Machine-learning estimates, not calculations

| Compound | Method | Remark | Interfacial work of separation [J/m²] |
|---|---|---|---|
| Pnma PtSi (101)/P6/mmm LaGa2 (0001) | ML-r2SCAN+rVV10 | - | 2.9 |
| P63/mmc AuSn (10-11)/P6/mmm SrPd5 (11-21) | ML-r2SCAN+rVV10 | - | 2.67 |
| Fd-3m Bi2Ir2O7 (100)/Pm-3m Cu3Au (100) | ML-r2SCAN+rVV10 | - | 1.62 |
| Pbcn Mo2C (010)/Fm-3m Mg2Sn (110) | ML-r2SCAN+rVV10 | this method failed a lab check: work of separation | 2.63 |
| Pm-3n Nb3Ge (111)/P63/mmc Sm (0001) | ML-r2SCAN+rVV10 | - | 2.99 |
| Fm-3m Ag(111) on I4/mcm Ba3SiO5(110) | ML-r2SCAN+rVV10 | this method failed a lab check: work of separation | 0.81 |
| I4/mcm Ir3Si (101)/C2/m CuNbO3 (021) | ML-r2SCAN+rVV10 | this method failed a lab check: work of separation | 1.67 |
| Pm-3n Nb3Au (100)/I4/m Hf5Te4 (110) | ML-r2SCAN+rVV10 | - | 2.09 |